All results below come from a machine-learned surrogate that estimates what the named method would give; none is a calculation or measurement. Some random noise has been added.

With exchange and correlation described by ML-estimated HSE06, the interstitial trapping energy (energy before capture minus energy after, neutral charge states throughout) for diamond cubic Si (Fd-3m) containing an extra B atom between lattice sites attached to a vacancy with three N on neighbouring lattice sites is about 3.0 eV.
The ML-estimated HSE06 result for the complex binding energy (neutral pair from neutral constituents, > 0 is attractive) of a substitutional aluminum impurity paired with a substitutional nickel impurity (Al$_{Ge}$–Ni$_{Ge}$) in diamond-cubic Ge (Fd-3m) is 0.38 eV.
For a cluster of one Al and two Sn substituted next to a vacancy in α-Ge, the ML-estimated HSE06 full dissociation energy (cost of separating the cluster into a vacancy and individual dopants, all neutral) is about 1.99 eV.
In ML-estimated HSE06, the neutral-interstitial binding energy associated with the defect in diamond cubic Si (Fd-3m) made by adding the S interstitial to the Ga2V complex is about 5.5 eV.
With ML-estimated HSE06, the binding energy of the complex (energy released on pairing) for neutral defects for the Ti$_\text{Si}$–Hf$_\text{Si}$ center in silicon is 2.4 eV.
Within ML-estimated HSE06, the binding energy (positive if they attract) (between neutral defects) for a ruthenium-on-germanium substitution complexed with vanadium in an interstitial position in zinc-blende Si$_{0.5}$Ge$_{0.5}$ (alloy with ordered site occupancy) comes to 1.81 eV.
Modelling a vacancy decorated with four S on adjacent substitutional sites in α-Ge with ML-estimated HSE06, one finds that the total neutral-cluster binding energy is 8.8 eV.
The ML-estimated HSE06 data give the binding energy (positive if they attract) (between neutral defects) for interstitial F next to interstitial Ni in diamond-cubic Ge (Fd-3m) as 0.35 eV.
The value we adopt for the ML-estimated HSE06 binding energy of the complex (isolated defects minus complex) for neutral defects of a defect pair of a Be dopant on a Ge site and a F dopant on a Si site in zinc-blende Si$_{0.5}$Ge$_{0.5}$ (chemically ordered alloy) is about 1.74 eV.
